Estimates, from a fitted model

Columns: ML-estimated band gap [electron volts]; ML-estimated heat of formation [eV/atom]; ML-estimated atomic volume Ω [Å³]; ML-estimated volume modulus [GPa]; ML-estimated Debye temperature [K]
Ga1.5Cu0.9S2.1 (gallium copper sulfide) | 2.28 -0.78 19.18 69 320
Cu0.675Ga0.62Ge0.3431Sn0.0219S2 | 2.20 -0.66 19.75 62 320
LiAl9PbO15 (lithium aluminum lead oxide) | 5.60 -3.19 10.96 140 600
SrAu1.08Ga0.92O4 (strontium gold gallium oxide) | 2.34 -1.77 14.58 92 310
Cs2SnPb3O9 (cesium tin lead oxide) | 2.01 -1.37 17.74 67 240
In0.9Ga0.1N (indium gallium nitride) | 1.12 -0.14 14.98 135 400
Cs9Al9In2P14 (cesium aluminum indium phosphide) | 1.90 -0.75 28.7 30.9 240
Sn0.81Ca0.19S (tin calcium sulfide) | 1.19 -0.83 24.3 42.8 250
CsGeF3 | 5.20 -2.61 21.8 12.7 160
Cu2NiGeS4 | 1.44 -0.44 18.01 77 330
CuBiTlTe3 (copper bismuth thallium telluride) | 0.22 -0.23 30.2 27.9 130
Cs0.4K2Na0.6Sb (cesium potassium sodium antimonide) | 0.94 -0.53 38.3 15.4 170
CdS0.03Se0.97 | 1.74 -0.73 27.9 53 180
Co0.94Mg0.06Se | 0.75 -0.37 17.32 64 260
CuZrBr4 (copper zirconium bromide) | 2.12 -1.28 28.0 16.1 150
trigonal Ag3GaC6N6 [P-31m] | 4.41 0.33 19.12 17.1 170
orthorhombic Cu2Se4SnSr [Ama2] | 1.58 -0.82 25.1 42.9 220
Cu2GeSe2.7S0.3 | 0.99 -0.30 21.3 66 250
Ca3Sr4Cl8O3 | 6.21 -2.99 23.0 45.3 290
Ga0.87Sb1.13Se0.3 | 0.62 -0.30 28.0 48.2 240
orthorhombic O4PbRb4 [Cmcm] | 2.29 -1.42 23.0 31.8 180
RbFeSn2S4 (rubidium iron tin sulfide) | 1.25 -0.75 26.3 26.8 210
half-Heusler PtTbSb | 0.25 -1.28 23.3 114 250
tetragonal Ni4O3 (nickel oxide) [I41/amd] | 2.09 -1.02 9.77 181 450